Learned estimates of DFT results for possibly hypothetical materials (not simulated directly).

[ML-r2SCAN] Sc2NiGeC (space group P4/mmm), neutral vacant germanium site (Va_Ge), Ge-rich growth conditions: unrelaxed formation energy = 2.37 eV
[ML-r2SCAN] Ta2AlB (space group P63/mmc), neutral vacant tantalum site (Va_Ta), Ta-rich growth conditions: unrelaxed formation energy = 4.77 eV
[ML-r2SCAN] Al2GeO5 (space group Pnnm), neutral Al vacancy, Al-rich: unrelaxed formation energy = 14.6 eV
[ML-r2SCAN] Nb3Ag (space group Pm-3n), neutral Nb vacancy, Nb-rich: unrelaxed formation energy = 2.30 eV
[ML-r2SCAN] RuCu (space group Pnma), neutral vacant copper site (Va_Cu), Cu-rich growth conditions: unrelaxed formation energy = 1.31 eV
[ML-r2SCAN] Ga2SiO5 (space group Pnnm), neutral vacant oxygen site (Va_O), O-rich growth conditions: unrelaxed formation energy = 5.7 eV
[ML-r2SCAN] PtGa3 (space group P42/mnm), neutral vacant platinum site (Va_Pt), Pt-rich growth conditions: unrelaxed formation energy = 3.21 eV
[ML-r2SCAN] SrNi4Al2 (space group I4/mcm), neutral vacant nickel site (Va_Ni), Ni-rich growth conditions: unrelaxed formation energy = 1.27 eV
[ML-r2SCAN] Li9Co6Ir5 (space group Pm-3m), neutral vacant lithium site (Va_Li), Li-rich growth conditions: unrelaxed formation energy = 1.31 eV
[ML-r2SCAN] Ca2NbN3 (space group Cmce), neutral vacant calcium site (Va_Ca), Ca-rich growth conditions: unrelaxed formation energy = 7.3 eV
[ML-r2SCAN] Sr2Au3Ga5 (space group Ibam), neutral vacant gallium site (Va_Ga), Ga-rich growth conditions: unrelaxed formation energy = 1.21 eV
[ML-r2SCAN] CoGa5 (space group I4/mcm), neutral vacant cobalt site (Va_Co), Co-rich growth conditions: unrelaxed formation energy = 1.61 eV
[ML-r2SCAN] HfAg (space group Fd-3m), neutral vacant silver site (Va_Ag), Ag-rich growth conditions: unrelaxed formation energy = 1.51 eV
[ML-r2SCAN] Ac4MnOSe6 (space group P63mc), neutral vacant oxygen site (Va_O), O-rich growth conditions: unrelaxed formation energy = 7.2 eV
[ML-r2SCAN] Sr5InGe2 (space group I4/mcm), neutral vacant strontium site (Va_Sr), Sr-rich growth conditions: unrelaxed formation energy = 2.28 eV
[ML-r2SCAN] ZnZrO3 (space group R-3), neutral vacant oxygen site (Va_O), O-rich growth conditions: unrelaxed formation energy = 6.2 eV
[ML-r2SCAN] V5Te (space group Cmmm), neutral vacant vanadium site (Va_V), V-rich growth conditions: unrelaxed formation energy = 1.33 eV
[ML-r2SCAN] CuAlW2N4 (space group Pnnm), neutral vacant copper site (Va_Cu), Cu-rich growth conditions: unrelaxed formation energy = 0.57 eV
[ML-r2SCAN] LaPd2Si2 (space group I4/mmm), neutral Pd vacancy, Pd-rich: unrelaxed formation energy = 2.10 eV
[ML-r2SCAN] Ra3TiV5O16 (space group P21/c), neutral vacant vanadium site (Va_V), V-rich growth conditions: unrelaxed formation energy = 12.3 eV
[ML-r2SCAN] ScCu2 (space group Fd-3m), neutral vacant scandium site (Va_Sc), Sc-rich growth conditions: unrelaxed formation energy = 2.60 eV
[ML-r2SCAN] Tb2Pd2Pb (space group P4/mbm), neutral vacant lead site (Va_Pb), Pb-rich growth conditions: unrelaxed formation energy = 2.38 eV
[ML-r2SCAN] MgSc2Se4 (space group Fd-3m), neutral Sc vacancy, Sc-rich: unrelaxed formation energy = 8.7 eV
[ML-r2SCAN] SrFeAgRu3 (space group P-1), neutral Sr vacancy, Sr-rich: unrelaxed formation energy = 3.16 eV
[ML-r2SCAN] In3(TaO4)2 (space group I-43d), neutral vacant oxygen site (Va_O), O-rich growth conditions: unrelaxed formation energy = 5.10 eV
[ML-r2SCAN] In6MoO12 (space group R-3), neutral vacant indium site (Va_In), In-rich growth conditions: unrelaxed formation energy = 10.6 eV
[ML-r2SCAN] Pa2V4Ni3O18 (space group P-6m2), neutral vacant vanadium site (Va_V), V-rich growth conditions: unrelaxed formation energy = 16.8 eV
[ML-r2SCAN] ordered Ba0.875Ca0.125O2 (space group Cm), neutral vacant barium site (Va_Ba), Ba-rich growth conditions: unrelaxed formation energy = 8.1 eV
[ML-r2SCAN] Ca3V5O12 (space group R-3c), neutral vacant oxygen site (Va_O), O-rich growth conditions: unrelaxed formation energy = 5.13 eV
[ML-r2SCAN] YMn6Si6 (space group P6/mmm), neutral vacant manganese site (Va_Mn), Mn-rich growth conditions: unrelaxed formation energy = 2.37 eV
[ML-r2SCAN] ZnTa2O6 (space group P-31m), neutral Zn vacancy, Zn-rich: unrelaxed formation energy = 8.0 eV
[ML-r2SCAN] Ca2NiP2 (space group I4/mmm), neutral P vacancy, P-rich: unrelaxed formation energy = 2.59 eV